Output of a DFT surrogate for possibly hypothetical materials:

[ML-r2SCAN+rVV10] BaSnSb2Se8 (R32), at 300 K: κ_L (isotopically pure) = 0.53 W/m-K
[ML-r2SCAN+rVV10] TlPF₆(210) surface (Pa-3): surface energy = 0.23 J m-2
[ML-DFT (r2SCAN)] InSe (P-6m2), (0001) surface: valence band maximum below the vacuum level = 5.93 eV
[ML-DD-RSH-CAM] Ca₂NF (I4₁/amd), vacant N site (remark: further charges may be stable): E(+/0) - E_VBM = 3.55 eV